# Learned estimates of DFT results for materials that may not exist

With ML-r²SCAN+rVV10 with HSE06 band edges, we obtain for monolayer arsenene on Sn(100) (remark: this method failed a lab check) an electron barrier of 0.70 eV.
Calculations on CoNi3GeAs5 [Pmma] with ML-r2SCAN yield a plasma frequency of 3.94 eV.
With ML-r2SCAN, we obtain for Bi in Ag at 750 K a free energy of segregation to grain boundaries of -0.31 eV.
Calculations on BaMgInGa2(105) surface [I-4m2] with ML-r2SCAN yield a surface energy of 0.79 J/m².
Calculations on hexagonal LaZn5 (10-10)/hexagonal ZnS (10-10) [4H polytype] with ML-r²SCAN+rVV10 with HSE06 band edges (remark: this method failed a lab check) yield an electron barrier of 1.22 eV.
Calculations on AlN (000-1) covered by YSn3 with ML-r2SCAN yield an interface energy of 1.21 J/m².
Calculations on Mg8TaHg2Pd4 [R-3m] with ML-PBEsol yield a phonon-limited resistivity at 300 K of 19.0 μΩ cm.
Calculations on P vacancy in ZnGeAsP [I212121] with ML-r²SCAN+rVV10 with HSE06 band edges (remark: further charges may be stable) yield a transition level above valence band (+1/0) of 0.35 eV.